According to ML-r2SCAN+rVV10, Bi5 F1 O7 (P42/n, #86) has a hole effective mass mp* of 3.5 m_0.
According to ML-DFT (r2SCAN), Ca1 Hg1 O6 Ti2 (P42/nmc, #137) has a predicted energy band gap of 2.12 eV.